crystal & symmetry & method & plasma frequency [eV] \\
\hline
YAg2Ga & P63/mmc & ML-r²SCAN & 4.67 \\
TiNi6Zn5 & P2/m & ML-r²SCAN & 3.69 \\
ScMgZrZn & P4mm & ML-r²SCAN & 2.79 \\
Hf2ZrN2 & R3m & ML-r²SCAN & 3.02 \\
Ti4CoAu & P4/mmm & ML-r²SCAN & 3.35 \\
Mg3YPd12 & P4/mmm & ML-r²SCAN & 4.44 \\
NbPtCu4 & F-43m & ML-r²SCAN & 3.68 \\
Ti2NiAu & P4/mmm & ML-r²SCAN & 4.84 \\